Estimates, from a fitted model

# ML-estimated bandgap [electron volts]; ML-estimated bulk modulus [GPa]; ML-estimated shear modulus [GPa]
K2YAgF6 | 5.44, 44.5, 17
ordered KTe0.5Se1.5 | 1.79, 13.4, 7.2
tetragonal FeLaSbO (P4/nmm, #129) | 0.23, 75, 38
rubidium indium gallium selenide RbIn1.25Ga3.75Se6 | 1.99, 26.4, 15
Cs3PS4 | 3.68, 16.1, 6.2
gallium copper sulfide Ga1.65Cu0.5S2.5 | 2.47, 68, 31
OsOSe | 0.99, 212, 100
HfS1.6Se0.4 | 1.73, 38.9, 27
magnesium niobium nitride Mg2Nb7N13 | 1.60, 241, 110
Al0.07TePb0.93 | 0.41, 39.7, 22
As1.8P0.2O3 | 4.15, 21.6, 15
potassium rhodium oxide KRhO2 | 1.85, 127, 63
lithium tin arsenide LiSnAs | 0.55, 36.6, 24
cadmium silver bismuth selenide Cd4AgBi5Se12 | 0.81, 49.1, 19
LiSr0.3Ba0.7H3 | 3.63, 36.8, 33
RbTb2WSe4 | 1.15, 48.2, 25